These calculated values have been blurred a little, so none is exact

According to approximate DFT-HSE06, the O-vacancy pair (O_S–V_Mo) in molybdenite (MoS2) in #194 has a binding energy ((O_S-V_Mo)[0] from O_S[0] + V_Mo[0], positive means attraction) of 0.87 eV.
According to approximate DFT-HSE06, C on O's site next to Y on Hf's site in HfZrO4 in Pc (an ordered alloy) has a binding energy ((C_O-Y_Hf)[2-] from C_O[-] + Y_Hf[-], positive means attraction) of -0.18 eV.
According to approximate DFT-HSE06, the Sn-vacancy pair (Sn_Hf–V_Hf) in baddeleyite-type HfO2 (remark: some electrons of Sn_Hf–v_Hf(-6) may be the host's own; Sn_Hf–v_Hf(-6) may not be converged; Sn_Hf–v_Hf can rearrange into a lower defect; the host may rearrange around Sn_Hf–v_Hf(-6); v_Hf(-4) may not be converged) has a binding energy (Fermi energy at the conduction band edge, positive means attraction) of -1.09 eV.
At the approximate DFT-HSE06 level, the Se-N pair (Se_Si–N_i) in Si-I shows a binding energy (neutral defects, positive means attraction) of 1.24 eV.
According to approximate DFT-r2SCAN, Ag diffusing interstitially in zinc-blende BAs (charge state +1) has a 3D migration barrier of 1.29 eV.
At the approximate DFT-HSE06 level, the F-vacancy pair (F_O–V_O) in beta-Ga2O3 in #12 shows a binding energy (neutral defects, positive means attraction) of 0.36 eV.
At the approximate DFT-HSE06 level, Cu on Zn's site next to a vacancy of Zn in wurtzite ZnO in P63mc shows a binding energy (neutral defects, positive means attraction) of 0.25 eV.
According to approximate DFT-HSE06, the Al-Si pair (Al_La–Si_La) in A-La2O3 has a binding energy ((Al_La-Si_La)[+] from Al_La[0] + Si_La[+], positive means attraction) of 0.04 eV.
At the approximate DFT-HSE06 level, Zr on Si's site next to Zr on Si's site in alpha-quartz SiO2 in P3221 shows a (-/0) acceptor level above the valence band of 7 eV.
According to approximate DFT-HSE06, the C-Ca pair (C_O–Ca_Al) in alpha-Al2O3 in #167 (remark: the host may rearrange around C_O–Ca_Al(+2); the host may rearrange around C_O–Ca_Al(+3)) has a (2+/3+) triple donor level above the valence band of 2.08 eV.
According to approximate DFT-HSE06, a F interstitial (F_i) in wurtzite GaN in #186 (remark: F_i can rearrange into a lower defect) has a (-/+) transition level above the valence band of 0.49 eV.
According to approximate DFT-HSE06, the Na-H pair (Na_Mg–H_i) in MgO in #225 has a (2-/0) transition level above the valence band of 5.01 eV.
At the approximate DFT-HSE06 level, the Mo-vacancy pair (Mo_W–V_S) in tungstenite (WS2) in #194 shows a binding energy ((Mo_W-V_S)[-] from Mo_W[0] + V_S[-], positive means attraction) of 0.33 eV.
At the approximate DFT-HSE06 level, F on O's site next to Si on Hf's site in HfSiO4 in I41/amd shows a binding energy ((F_O-Si_Hf)[2+] from F_O[+] + Si_Hf[+], positive means attraction) of 0.84 eV.
According to approximate DFT-HSE06, Hf on Al's site next to Sr on La's site in rhombohedral LaAlO3 in R-3c has a (+/2+) double donor level above the valence band of 0.02 eV.
According to approximate DFT-HSE06, Be on Si's site next to Ti on Si's site in 4H-SiC in P63mc has a (-/0) acceptor level above the valence band of 0.47 eV.